La₀.₅Bi₀.₅ScO₃/calcium stannate interface, coherently strained to (001)-oriented BaTiO₃ | an ML model of a dielectric-dependent hybrid + spin-orbit coupling (remark: this method failed a lab check) | CBO (CaSnO₃ relative to La₀.₅Bi₀.₅ScO₃) -0.6 eV
barium titanate/KTa₀.₅Nb₀.₅O₃ interface, coherently strained to (001)-oriented KTaO₃ | an ML model of a dielectric-dependent hybrid + spin-orbit coupling (remark: this method failed a lab check) | CBO (KTa₀.₅Nb₀.₅O₃ relative to BaTiO₃) -0.2 eV
lead metastannate/calcium stannate interface, coherently strained to (001)-oriented LSAT | an ML model of a dielectric-dependent hybrid + spin-orbit coupling (remark: this method failed a lab check) | CBO (CaSnO₃ relative to PbSnO₃) 0.7 eV
silver niobate/LaAl₀.₂₅Sc₀.₇₅O₃ interface, coherently strained to (001)-oriented LaScO₃ | an ML model of a dielectric-dependent hybrid + spin-orbit coupling (remark: this method failed a lab check) | CBO (LaAl₀.₂₅Sc₀.₇₅O₃ relative to AgNbO₃) 3.2 eV
KTa0.25Nb0.75O3/SrZr0.75Sn0.25O3 on SrZr0.75Sn0.25O3(001) | an ML model of a dielectric-dependent hybrid + spin-orbit coupling (remark: this method failed a lab check) | CBO (SrZr₀.₇₅Sn₀.₂₅O₃ relative to KTa₀.₂₅Nb₀.₇₅O₃) 2.7 eV
KNb0.75Sb0.25O3/BaSnO3 on SrGeO3(001) | an ML model of a dielectric-dependent hybrid + spin-orbit coupling (remark: this method failed a lab check) | CBO (BaSnO₃ relative to KNb₀.₇₅Sb₀.₂₅O₃) 0.4 eV
sodium tantalate/calcium stannate interface, coherently strained to (001)-oriented CaZr₀.₂₅Hf₀.₇₅O₃ | an ML model of a dielectric-dependent hybrid + spin-orbit coupling (remark: this method failed a lab check) | CBO (CaSnO₃ relative to NaTaO₃) 0.1 eV
β-Ga₂O₃/β-(Al₀.₇₅In₀.₂₅)₂O₃ interface, coherently strained to (001)-oriented β-Al₀.₂₅In₀.₂₅Ga₁.₅O₃ | an ML model of a dielectric-dependent hybrid + spin-orbit coupling (remark: this method failed a lab check) | CBO (β-Al₁.₅In₀.₅O₃ relative to β-Ga₂O₃) 0.8 eV